# Neural-network predictions for known or invented materials (not calculations)

When amorphous Ta55B24Fe21 is calculated with ML-r²SCAN (remark: a learned potential made the glass), the formation energy is -0.08 eV/atom.
We ran ML-r²SCAN on the (100) surface of YCr2Ni20 (Fd-3m) and found that its surface energy is 2.28 J/m2.
We ran ML-r²SCAN on a (-111) slab of Ca4HfSn3Si4O20 (P-1) and found that its ionization energy is 6.42 eV.
When La2Ag3Sn6 (P-62m) is calculated with ML-r²SCAN, the plasma frequency is 2.94 eV.
When Rb3SbS3Se (R3m) is calculated with ML-r²SCAN+rVV10, the shear modulus is 7.6 GPa.
We ran ML-r²SCAN+rVV10 on Sc2In3Bi3 (Pmmm) and found that its formation energy is -0.33 eV/atom.
When interstitial Al (Al_i) diffusion in Nb6Co7Al16 intermetallic (Fm-3m) (path: the easiest) is calculated with ML-r²SCAN on a learned potential's paths, the migration barrier is 1.83 eV.
When the barium bismuth oxide Ba3Bi2O (Pbam) is calculated with ML-r²SCAN (remark: without LO-TO splitting), the highest zone-center phonon frequency is 296 cm-1.